Ca₁₅PoS₁₄ (P6₃/mmc, #194), (101̄0) face; ML-r2SCAN+rVV10; E_vac − E_VBM 3.97 eV
Cu₂Ga₂Mg₇ (Ama2, #40); ML-r2SCAN; plasma frequency 5.05 eV
Fe2TaPd3 (R-3m); ML-r2SCAN; bulk modulus 191 GPa
InAs–In₀.₁₂₅Al₀.₈₇₅As₀.₆₈₇₅Sb₀.₃₁₂₅ heterointerface, pseudomorphic on In₀.₂₈Al₀.₇₂As(001); ML-HSE06 + spin-orbit coupling (remark: this method failed a lab check); band offset VBM(InAs) − VBM(In₀.₁₂₅Al₀.₈₇₅As₀.₆₈₇₅Sb₀.₃₁₂₅) 0.22 eV
Cu₅Si (Amm2, #38); ML-r2SCAN; plasma frequency 6.80 eV
amorphous Ga10Ge7Te83; ML-r2SCAN+D3 (remark: a learned potential made the glass); estimated band gap excluding tail states 0.90 eV
monolayer MoSe2 on TiN(110); ML-r2SCAN+rVV10; work per unit area to rigidly separate the interface 1.19 J/m2
La7In4Ru2Pt2Rh (Fmm2), neutral Ru vacancy, Ru-rich; ML-r2SCAN; formation energy 0.46 eV
AsO₈Sr₂V₂ (C2/m, #12); ML-r2SCAN; shear modulus μ 30.3 GPa
ordered Hg₀.₅Zn₀.₅Te (P4̄m2, #115); ML-r2SCAN; bulk modulus 45.0 GPa
Re(0001)–orthorhombic perovskite-structured NaTaO₃(001) interface; ML-r2SCAN+rVV10 with HSE06 band edges; Schottky barrier Φn 0.32 eV
Ir₂NPr₂ (Immm, #71), neutral point defect V_Ir, Ir-rich; ML-PBEsol; formation energy 1.38 eV
H2CuFeRh4O9 (R3m); ML-r2SCAN+U; bulk modulus 179 GPa
KNbSe₃ (R3̄c, #167); ML-r2SCAN; r2SCAN electronic dielectric constant 14.6
ordered In₀.₂₅Ga₀.₇₅As (P4̄3m, #215), point defect As_In; ML-HSE06 (remark: further charges may be stable); (0/-) CTL above the VBM 1.46 eV
Nb₂Pd₃Se₈ (Pbam, #55), point defect Gd_Pd; ML-DD-RSH-CAM (remark: further charges may be stable; 4f levels left out); (+/0) CTL above the VBM 0.82 eV